About these data: all values are estimated by a machine-learned model of the named method and are neither calculated nor measured. Some random noise has been added.

The table lists the ML-estimated r2SCAN segregation energy (final minus initial energy as the dopant leaves the semiconductor interior for the best interface site) for Cr at an interstitial site at the interface of Gd3Si5 on Si(110) (remark: an idealized interface) as -3.1 eV.
We consider Mg occupying one Ge site at an interface site in the Ni2Ge/Ge(001) stack (remark: an idealized interface), for which the ML-estimated r2SCAN segregation energy per dopant atom is -1.8 eV.
Turning to the O interstitial at the HfSn/SiGe(110) interface (remark: an idealized interface), the ML-estimated r2SCAN minimum segregation energy (interface minus semiconductor interior, at the most favourable site) amounts to -1.49 eV.
With exchange and correlation described by ML-estimated r2SCAN, the segregation energy per dopant atom for the Li interstitial at the interface of Tl on SiGe(001) (remark: an idealized interface) is about -0.60 eV.
Modelling an interface between ZrGe2 and Si(001) containing an extra Al atom between lattice sites (remark: an idealized interface) with ML-estimated r2SCAN, one finds that the interface segregation energy is about -1.7 eV.
Next is substitutional S at an interface site in the amorphous Ba0.8La0.2O1.1/Si(001) stack (remark: an idealized interface; a learned potential made the glass), where ML-estimated r2SCAN puts the segregation energy per dopant atom at about -3.48 eV.
[ML-estimated r2SCAN] The interfacial dopant segregation energy for a substitutional Be atom where CrGe meets Si(111) (remark: an idealized interface) is -2.2 eV.
We consider Pd at an interstitial site placed at the YCu2-on-Si(111) interface (remark: an idealized interface), for which the ML-estimated r2SCAN segregation energy (negative when the best interface site is more stable than a site inside the semiconductor) is -1.8 eV.
Based on ML-estimated r2SCAN, the interface segregation energy for interstitial Sc at the YGe/SiGe(001) interface (remark: an idealized interface) is estimated at about -2.0 eV.
The ML-estimated r2SCAN result for the segregation energy (energy change on moving the dopant from inside the semiconductor to its most stable interface site) of one Mg atom in place of a host Ge atom at the interface of GdSi2 (ThSi2 type) on Ge(111) (remark: an idealized interface) is about -1.58 eV.
In this work, the dopant segregation energy (positive if the dopant prefers the semiconductor interior to every interface site) for the ZrGe2/SiGe(110) interface with a single Fe interstitial (remark: an idealized interface) at the ML-estimated r2SCAN level is -1.7 eV.
Evaluating the energy of segregation (dopant at the optimal interface site minus dopant in the semiconductor) for substitutional Bi at the interface of Ge(110) with an overlayer of LaCu2 (remark: an idealized interface) with ML-estimated r2SCAN gives -1.3 eV.
[ML-estimated r2SCAN] The segregation energy (negative when the best interface site is more stable than a site inside the semiconductor) for interstitial Pt where PdGa5 (relaxed from COD 1522867) meets Si(001) (remark: an idealized interface) is about -3.1 eV.
Entry for an interstitial Co atom at the junction of Sr5Si3 and SiGe(001) (remark: an idealized interface): ML-estimated r2SCAN bulk-to-interface transfer energy (dopant energy at the best interface site minus that in the semiconductor) = -1.39 eV.
